Estimated by a model fitted to DFT

A complex of lanthanum in place of one indium atom and a Mg_Zn substitution in InGaZnO4 (P2/m) (an ordered alloy) was studied in surrogate HSE06 (remark: shallow levels aren't counted), where its +1/0 level, VBM-referenced equals 0.16 eV.